ML-HSE06 + spin-orbit coupling predicts that the InAs1−xPx (x = 0.5)/GaSb heterojunction, strained to InSb (110) (remark: this method failed a lab check) has a CBO (GaSb − InAs0.5P0.5) of 0.57 eV.
ML-r2SCAN+rVV10 predicts that the dilute O_C defect in carbon (C) (space group P63/mmc) has a dissolution energy from the elemental solute of 3.23 eV.